Learned estimates of DFT results for known or invented materials.

| Crystal | Functional | Interfacial energy [J/m^2] |
|---|---|---|
| YZn12 on 3C-SiC(001) | ML-DFT-r2SCAN | 2.0 |
| film of ScSe on α-Ga2O3(0001) | ML-DFT-r2SCAN | -3.8 |
| Au3Cu on ZnTe(001) | ML-DFT-r2SCAN | 0.7 |
| Ta2C on β-Ga2O3(-201) | ML-DFT-r2SCAN | -1.1 |
| film of Ti3Pd5 on Si(110) | ML-DFT-r2SCAN | -0.1 |
| film of VCoSi on c-BN(001) | ML-DFT-r2SCAN | 4.5 |
| film of Hf2Au on ZnTe(001) | ML-DFT-r2SCAN | 0.6 |
| film of ScGa on AlN(0001) | ML-DFT-r2SCAN | 1.5 |
| HfPd3 on Cd2SeTe(110) | ML-DFT-r2SCAN | 1.1 |
| film of TaAl3 on β-Ga2O3(-201) | ML-DFT-r2SCAN | -2.8 |
| film of Pt2Ga3 on GaAs(100) | ML-DFT-r2SCAN | 0.9 |
| film of HfN on InGaAs2(110) | ML-DFT-r2SCAN | 1.3 |